# Surrogate-model predictions for possibly hypothetical materials (not calculations)

Calculations on a (103)-oriented surface of KAuP4 (Pnma) with ML-r2SCAN+rVV10 yield a specific surface energy of 0.6 J/m2.
Calculations on a (02-3)-oriented surface of La8Lu7RhO24 (P-1) with ML-r²SCAN yield a specific surface energy of 1.2 J/m2.
Calculations on the (11-1) surface of Ti4N (P2/m) with ML-r²SCAN yield a specific surface energy of 2.2 J/m2.
With ML-r²SCAN, we obtain for a (010)-oriented surface of NiV3O9 (C222_1) a specific surface energy of 0.5 J/m2.
With ML-GGA-PBEsol, we obtain for a (102)-oriented surface of Y8CTa4 (P-4m2) a specific surface energy of 1.3 J/m2.
With ML-r²SCAN, we obtain for the (010) surface of Si6SbNO (C2/m) a specific surface energy of 1.0 J/m2.
With ML-r²SCAN, we obtain for a (0001)-oriented surface of Sr2LaO3 (R-3m) a specific surface energy of 0.7 J/m2.
With ML-r²SCAN, we obtain for a (100)-oriented surface of Hf2WO7 (P2_1/c) a specific surface energy of 0.9 J/m2.